Surrogate-model predictions

cubic Ti3AlN(100) covered by orthorhombic Ru5Si3(010) by ML-estimated r²SCAN+rVV10 -> W_sep 3.83 J/m^2
orthorhombic TlAgTe(001) covered by trigonal SrGeTeO6(0001) by ML-estimated r²SCAN+rVV10 -> W_sep 1.13 J/m^2
Cd(0001)/YVO4(110) by ML-estimated r²SCAN+rVV10 (remark: this method failed a lab check: a work of adhesion's change between two substrates) -> W_sep 0.47 J/m^2
orthorhombic Cu3Sn(100) covered by hexagonal Pt2Ge(10-11) by ML-estimated r²SCAN+rVV10 -> W_sep 2.51 J/m^2
cubic Na2S(111) covered by tetragonal Y2BiO2(001) by ML-estimated r²SCAN+rVV10 (remark: this method failed a lab check: work of separation) -> W_sep 0.58 J/m^2
Na(110)/RhSi(001) by ML-estimated r²SCAN+rVV10 (remark: this method has passed no lab check, and failed one on pairs that react) -> W_sep 1.46 J/m^2
tetragonal PrOCl(001) covered by monoclinic Pt3Si(110) by ML-estimated r²SCAN+rVV10 (remark: this method failed a lab check: work of separation) -> W_sep 0.58 J/m^2
rhombohedral Sr2NI(10-14) covered by tetragonal CuPN2(100) by ML-estimated r²SCAN+rVV10 -> W_sep 2.27 J/m^2